Rough figures, taken from calculations and perturbed at random

| Crystal | Symmetry | Case | Functional | Remark | Result |
|---|---|---|---|---|---|
| indium gallium zinc oxide | P2/m | Zn_Ga-V_In, modeled as an ordered alloy | approximate DFT-HSE06 | Zn_Ga–v_In(+1) can rearrange into a lower defect; the host may rearrange around Zn_Ga–v_In(+1); a lower state of Zn_Ga–v_In(+1) may be missing; Zn_Ga–v_In(0) can rearrange into a lower defect; the host may rearrange around Zn_Ga–v_In(0); Zn_Ga–v_In can rearrange into a lower defect | transition level below conduction band (+1/0) 2.42 eV |
| C | Fd-3m | N on C's site next to O on C's site | approximate DFT-HSE06 | - | binding energy (positive if they attract) (between neutral defects) 4.13 eV |